Estimated by a model fitted to DFT

| Crystal | Symmetry | System | Method | Result |
|---|---|---|---|---|
| wurtzite GaN | P63mc | C substituting for Ga in the first coordination shell of the Se_N substitutional defect | surrogate HSE06 | binding energy (Fermi level at mid-gap) 0.55 eV |
| diamond-cubic Ge | - | nearest-neighbour configuration of Sb occupying one Ge site and Mn at an interstitial site | ML-predicted HSE06 | pair binding energy at total charge +2 -0.14 eV |
| zinc-blende GaP | F-43m | Ag_Ga-Zn_Ga complex | ML-predicted HSE06 | binding energy, neutral complex from neutral partners 0.26 eV |
| In0.5Ga0.5As, with In and Ga in alternate (001) planes (the real alloy is mostly random) | - | C_In-Sn_In complex | ML-estimated HSE06 | binding energy (positive if they attract) (Fermi level at mid-gap) -0.21 eV |
| α-Al2O3 | R-3c | nearest-neighbor pair of substitutional Mn on the Al sublattice and Be replacing an Al atom | ML-predicted HSE06 | binding energy associated with Be_Al(+1) + Mn_Al(+1) → Be_Al–Mn_Al(+2) 0.6 eV |
| beta-Ga2O3 | C2/m | Mo replacing a Ga atom next to substitutional Sn on the Ga sublattice | estimated HSE06 | binding energy (positive if they attract) (between neutral defects) -0.03 eV |
| monoclinic HfO2 | P21/c | Cu_Hf-N_i pair | ML-HSE06 | binding energy for all-neutral constituents 4.3 eV |
| wurtzite AlN | P63mc | C on Al's site next to Si on Al's site | ML-HSE06 | neutral-state association energy 2.62 eV |
| bulk hexagonal BN | - | nearest-neighbour configuration of In occupying one B site and As substituting for B | ML-estimated HSE06 | binding energy (positive if they attract) (As_B(0) + In_B(-1) → As_B–In_B(-1)) 0.72 eV |
| monoclinic ZrO2 | - | complex of substitutional Mg on the Zr sublattice and interstitial Be | estimated HSE06 | pair binding energy (Mg_Zr(0) + Be_i(+2) → Mg_Zr–Be_i(+2)) 0.58 eV |
| rhombohedral LaAlO3 | - | Mn on La's site next to Si on Al's site | ML-predicted HSE06 | neutral-state association energy 3.52 eV |
| α-quartz SiO2 | - | interstitial Li adjacent to the Cu interstitial | ML-estimated HSE06 | binding energy at E_F = the valence band's top -1.48 eV |